Machine-learning estimates, not calculations

crystal; functional; remark; ideal work of separation [J/m²]
RbLuS2(0001) (R-3m) on top of ZnS(0001)A (P63mc); ML-estimated r2SCAN+rVV10; -; 0.24
LiBr(100) (Fm-3m) on top of NaCl(100) (Fm-3m); ML-estimated r2SCAN+rVV10; -; 0.47
LaSb(100) (Fm-3m) on top of Cr3Si(110) (Pm-3n); ML-estimated r2SCAN+rVV10; -; 2.49
Al(111) (Fm-3m) on top of Ag3PS4(010) (Pmn21); ML-estimated r2SCAN+rVV10; this method failed a lab check: work of separation; 0.86